Estimates, from a fitted model

ML-estimated band-gap energy [electron volts]
NaReSeO3 2.3
RbTa0.2I0.8O3 3.9
Ca0.9Zn0.1Se 3.6
AgAlTe3Zn 2.0
CsTa0.05Nb0.95S2O7 3.7
Li0.95Zn0.05Ge1.9Ga0.1N3 3.8
Cu0.94Fe0.06O (C2/c, #15) 1.5
LaH2Br 3.3
Nd0.97La0.03CoO2.985 0.9
V3BiPb2.9Ba0.1O12 2.5
GeI4KRb 2.4
Mo0.26W0.74Se1.12S0.88 (P6_3/mmc, #194) 1.8
In6PdTe10 0.75
CuGaNdO5Sr 1.9
CeS6Ti2 0.77
NbO0.89N0.95I0.05 1.9